Machine-learning estimates, not calculations

According to surrogate HSE06, the Ca_Al-K_i pair in w-AlN has a pair binding energy at total charge +1 of 0.44 eV.
According to ML-predicted HSE06, lutetium at an aluminum site paired with a Zr_Al substitution in alpha-Al2O3 has a binding energy (positive if they attract) (Lu_Al(+1) + Zr_Al(+1) → Lu_Al–Zr_Al(+2)) of -0.12 eV.
At the ML-HSE06 level, the F_i defect in the first coordination shell of Zr occupying one Ga site in wurtzite GaN in P63mc shows a binding energy (positive if they attract) (between neutral defects) of 3.56 eV.
At the ML-HSE06 level, a complex of the O vacancy and an extra, interstitial K atom in monoclinic Ga2O3 shows an energy lowering upon pairing, v_O(0) + K_i(+1) → v_O–K_i(+1) of 0.22 eV.
According to ML-estimated HSE06, a single Ca atom replacing Cu and an empty O lattice site on neighbouring sites in Cu2O in Pn-3m has a fixed-charge binding energy (q = +1) of 0.07 eV.
At the ML-estimated HSE06 level, a single Re atom replacing Ga and Si at a site normally held by P side by side in cubic GaP shows a E_B (neutral) of 1.73 eV.
According to ML-HSE06, Sr at a site normally held by Ga with Mn occupying one In site as its nearest neighbour in CuAu-I ordered InGaAs2 in P-4m2 (an ordered alloy) has a binding energy (positive if they attract) (between neutral defects) of 0.33 eV.
At the ML-predicted HSE06 level, Be replacing a Si atom next to Be on the Si site in alpha-quartz SiO2 in P3221 shows an energy released by the reaction Be_Si(-2) + Be_Si(-2) → Be_Si–Be_Si(-4) of -2.77 eV.
At the ML-HSE06 level, a single Ba atom replacing Hf paired with the Na interstitial at nearest-neighbour distance in monoclinic HfO2 shows a binding energy with the Fermi level at mid-gap of 0.72 eV.
According to surrogate HSE06, the B-on-Ga substitution next to the Ca-on-Ga substitution in zinc-blende GaAs in F-43m has a complex binding energy, B_Ga(0) + Ca_Ga(-1) → B_Ga–Ca_Ga(-1) of 0.22 eV.
At the ML-HSE06 level, a Ba atom occupying a W site next to Zn on the W site in bulk 2H-WSe2 shows a binding energy (positive if they attract) (between neutral defects) of 1.79 eV.
According to ML-estimated HSE06, a Lu atom occupying an Al site next to a vacant Al site in rhombohedral LaAlO3 has a pair binding energy at total charge -3 of 0.24 eV.
At the ML-predicted HSE06 level, the nearest-neighbour configuration of substitutional B on the C site and W at a site normally held by Si in 4H-SiC shows a fixed-charge binding energy for B_C(-1) + W_Si(+1) → B_C–W_Si(0) of 1.14 eV.
At the estimated HSE06 level, Y at an In site beside W on the In site in zinc-blende InP shows an association energy for W_In(+2) + Y_In(0) → W_In–Y_In(+2) of 0.05 eV.
At the ML-HSE06 level, P on C's site next to interstitial H in cubic diamond (C) shows a binding energy (positive if they attract) (P_C(+1) + H_i(0) → P_C–H_i(+1)) of -0.22 eV.
According to surrogate HSE06, a nearest-neighbor pair of C at a N site and Ba substituting for B in h-BN in P63/mmc has a binding energy for Ba_B(+1) + C_N(+1) → Ba_B–C_N(+2) of 1.99 eV.